crystal; symmetry; functional; maximum piezoelectric energy-harvesting figure of merit (FOM) [GPa]
tetragonal NbZrCrO6; P4_2nm; ML-r2SCAN+U and HSE06; 1.42
triclinic HfMnLaCaO6; P1; ML-r2SCAN+U and HSE06; 1.44
monoclinic MoAlLaCaO6; Pc; ML-r2SCAN+U and HSE06; 0.43
cubic CoSc12O20; I23; ML-r2SCAN+U and HSE06; 0.83